Calculated results with some random noise added

AlAs (space group F-43m), Zn migration by the vacancy mechanism, zinc-blende, on Al's site, paired with a vacancy of Al, charge -4 | approximate HSE06 (remark: The guest and the vacancy have formal charges of one sign, so they may repel, and be kept together only by the definition) | E$_{m}$ (3D) 1.62 eV
hexagonal BN, interstitial P diffusion, q=-1 | approximate HSE06 | E$_{m}$ in the (0 0 1) plane 0.51 eV
TaN (space group P-6m2), Al migration by the vacancy mechanism, WC-type, on Ta's site, paired with a vacancy of Ta | approximate r2SCAN (remark: 2 of the search's elastic bands or relaxations gave no result, which could hide a lower path) | E$_{m}$ in the (0 0 1) plane 3.87 eV
rutile GeO$_{2}$, O-vacancy-assisted migration of O-site Cl, q=+1 | approximate HSE06 | E$_{m}$ (3D) 4.82 eV
diamond-cubic Ge, interstitial Zn diffusion, q=+2 | approximate r2SCAN | E$_{m}$ (3D) 0.26 eV
corundum Al$_{2}$O$_{3}$, Al-vacancy-assisted migration of Al-site Si, q=-2 | approximate r2SCAN | E$_{m}$ in the (0 0 1) plane 2.25 eV